Learned estimates of DFT results for known or invented materials (not calculations).

| Crystal | Space group | Case | Functional | Remark | Result |
|---|---|---|---|---|---|
| β-AlGaO3/β-Al1.5In0.25Ga0.25O3 interface grown on β-Al0.5In0.25Ga1.25O3(001) | - | - | an ML model of a dielectric-dependent hybrid + spin-orbit coupling | this method failed a lab check | E_v(β-AlGaO3) - E_v(β-Al1.5In0.25Ga0.25O3) 0.2 eV |
| GaN (10-10) contacted by V2C | - | - | ML-r²SCAN with HSE06 band edges | this method failed a lab check | φ_Bn 0.6 eV |
| palladium calcium fluoride (PdCa2F8) | C2/m | - | ML-r²SCAN+rVV10 | without LO-TO splitting | highest-frequency Γ mode without LO–TO splitting 628 cm⁻¹ |
| lanthanum gadolinium aluminum oxide (LaGdAl2O6) | Imm2 | (110)-oriented surface, from the bulk band edges | ML-DFT (r2SCAN) | - | ionisation energy 6.6 eV |
| cobalt platinum gallium telluride (CoPtGa2Te6) | P-31m | - | ML-r²SCAN+rVV10 | - | enthalpy of formation -0.3 eV per atom |
| Ag24NbSb7S32 | Cm | (11-1)-oriented surface | ML-DFT (r2SCAN) | - | surface energy γ 0.2 J/m^2 |
| Li3MgGa2 | P63/mmc | - | ML-DFT (r2SCAN) | - | enthalpy of formation -0.3 eV per atom |
| KGeBS4 | P21 | - | ML-r²SCAN+rVV10 | - | direction-averaged phonon thermal conductivity of the isotopically pure crystal at 300 K from the Boltzmann transport equation with r2SCAN 1.1 W/(m K) |
| LaZrNbO6 | P-1 | - | ML-hybrid DFT (HSE06) | - | predicted bandgap energy 5.3 eV |
| W-Au compound WAu2 | Pmn2_1 | - | ML-optB86b-vdW | - | predicted bandgap energy 0.0 eV |
| Sr3Ge2P4 | P2_1/c | - | ML-hybrid DFT (HSE06) | - | predicted bandgap energy 1.5 eV |
| Ge/AlAs0.3125P0.6875 interface grown on GaP0.875Sb0.125(110) | - | - | ML-HSE06 + spin-orbit coupling | this method failed a lab check | E_c(AlAs0.3125P0.6875) - E_c(Ge) -0.2 eV |
| Tb-Ni-Al compound TbNiAl2 | Cmcm | - | ML-DFT (r2SCAN) | - | r2SCAN plasma frequency 3.9 eV |
| Hf2CPo | P63/mmc | Po migration by the interstitial mechanism, path: the easiest | ML-r²SCAN on a learned potential's paths | - | migration energy barrier 0.7 eV |
| amorphous Si67Zr18B15 oxide | - | - | ML-r²SCAN with HSE06's shift | a learned potential made the glass; this method failed a lab check | predicted optical gap E_opt from Tauc extrapolation 6.1 eV |
| ZnSe (001) contacted by NbCrN | - | - | ML-DFT (r2SCAN) | - | interfacial energy σ 0.0 J/m^2 |
| nickel zinc titanium oxide (Ni2ZnTi2O7) | C2/c | - | ML-DFT (r2SCAN) | - | ε_∞ 5.4 |
| BeAl2Te2S2 | R-3m | - | ML-HSE06+D3 | - | enthalpy of formation -0.8 eV per atom |
| thallium mercury selenide (Tl2HgSe2) | Pbam | - | ML-r²SCAN and r²SCAN+rVV10 | - | total (electronic + ionic) dielectric constant 29 |
| ordered Al1.5Ga0.5O3 | I222 | H at an interstitial site | ML-r²SCAN with HSE06 band edges | further charges may be stable | charge-state transition level (0/+) referenced to the VBM 4.9 eV |
| Ca2B3PtAl4 | P-4m2 | - | ML-DFT (r2SCAN) | - | enthalpy of formation -0.4 eV per atom |
| PtSnCO6 | P2_1 | neutral O monovacancy, μ_O at the O-rich limit | ML-DFT (r2SCAN) | - | E_f 2.4 eV |
| Fm-3m RbF(100) on P4/nmm BiOBr(001) | - | - | ML-r²SCAN+rVV10 with HSE06 band edges | - | E_v(RbF) - E_v(BiOBr) 0.4 eV |
| Ge(SeO4)2 | C2/c | - | ML-r²SCAN+rVV10 | - | effective mass (holes) 9 m0 |
| Hf-Al compound HfAl | Cmcm | (010)-oriented surface | ML-DFT (PBEsol) | - | WF 4.5 eV |
| In0.3125Ga0.6875As0.3125Sb0.6875/InAs0.5625P0.4375 interface grown on InP(001) | - | - | ML-HSE06 + spin-orbit coupling | this method failed a lab check | E_c(InAs0.5625P0.4375) - E_c(In0.3125Ga0.6875As0.3125Sb0.6875) -0.4 eV |
| indium | I4/mmm | dilute Rh solute | ML-DFT (r2SCAN) | - | solution enthalpy referenced to the pure solute element -0.1 eV |
| InAlAs2 (110) contacted by Yb | - | - | ML-DFT (r2SCAN) | - | interfacial energy σ -2.5 J/m^2 |
| cubic KBr (110)/tetragonal Sr4P2O (001) heterointerface | - | - | ML-r²SCAN+rVV10 with HSE06 band edges | - | E_v(KBr) - E_v(Sr4P2O) -3.2 eV |
| amorphous Se-As-Al (21 at.% As and 14 at.% Al, balance Se) | - | - | ML-r²SCAN with HSE06's shift | a learned potential made the glass; this method failed a lab check | predicted optical gap E_opt from Tauc extrapolation 1.6 eV |
| Mg (0001)/WSSe monolayer (S side down) | - | - | ML-r²SCAN+rVV10 | - | unrelaxed W_sep 0.5 J/m^2 |
| amorphous Si-La-Hf-O (cation ratio Si:La:Hf = 76:16:8) | - | - | ML-DFT (r2SCAN) | a learned potential made the glass | static dielectric constant ε_0 7.2 |